Machine-learning estimates, not calculations

According to surrogate r2SCAN+rVV10, a cubic Co$_2$MnGa (111)/fcc Cu (111) stack has a work of separation of 3.6 J/m².
At the surrogate r2SCAN+rVV10 level, a rock-salt GdSb (100)/orthorhombic Cr$_3$C$_2$ (001) stack shows a work of separation of 2.8 J/m².
At the surrogate r2SCAN+rVV10 level, P42/ncm AuI(001) on Pm-3m Ca3BiN(100) shows a work of separation of 0.6 J/m².
According to surrogate r2SCAN+rVV10, K (110) on a lithium niobate-structured LiTaO$_3$ (11$\bar{2}$0) substrate (remark: this method failed a lab check: a work of adhesion's change between two substrates) has a work of separation of 0.9 J/m².
At the surrogate r2SCAN+rVV10 level, a tetragonal Ba$_2$Nb$_5$O$_9$ (001)/tetragonal CuMnAs (001) stack shows a work of separation of 1.4 J/m².
At the surrogate r2SCAN+rVV10 level, I4/m Ti4O5(001) on I41/amd WB(001) shows a work of separation of 3 J/m².
At the surrogate r2SCAN+rVV10 level, a TaN (11$\bar{2}$0) (P$\bar{6}$m2)/orthorhombic ZrTe$_5$ (010) stack shows a work of separation of 1.2 J/m².
According to surrogate r2SCAN+rVV10, an orthorhombic YSi (001)/rhombohedral RbHoSe$_2$ (10$\bar{1}$1) stack (remark: this method failed a lab check: work of separation) has a work of separation of 0.8 J/m².